Estimates for ideal, clean interfaces

ML-estimated r2SCAN+rVV10 run on YPt3(100) (Pm-3m) on top of SrZn2As2(10-11) (P-3m1) (remark: this method failed a lab check: work of separation) finished: work of separation (WoS) = 2 J m⁻²
ML-estimated r2SCAN+rVV10 run on Ti3O(0001) (P-31c) on top of Pt2B(0001) (P6_3/mmc) finished: work of separation (WoS) = 6 J m⁻²
ML-estimated r2SCAN+rVV10 run on TaC(001)/K(110) interface (remark: this method has passed no lab check, and failed one on pairs that react) finished: interfacial cleavage energy = 0.8 J m⁻²
ML-estimated r2SCAN+rVV10 run on Ir(110) (Fm-3m) on top of SrHfO3(001) (Pnma) (remark: this method failed a lab check: work of separation) finished: work of separation (WoS) = 2 J m⁻²
ML-estimated r2SCAN+rVV10 run on Ba3W2O9(11-20) (R-3c) on top of BeSiN2(100) (Pna2_1) finished: work of separation (WoS) = 1.8 J m⁻²
ML-estimated r2SCAN+rVV10 run on C2/m SrBi2O4(100) on P42/nmc ZrO2(001) finished: work of separation (WoS) = 0.5 J m⁻²
ML-estimated r2SCAN+rVV10 run on NiSi2(111) (Fm-3m) on top of HfSe2(0001) (P-3m1) (remark: this method failed a lab check: work of separation) finished: work of separation (WoS) = 0.5 J m⁻²
ML-estimated r2SCAN+rVV10 run on Co(100) (Fm-3m) on top of Zn2V2O7(111) (C2/m) (remark: this method failed a lab check: work of separation) finished: work of separation (WoS) = 1.6 J m⁻²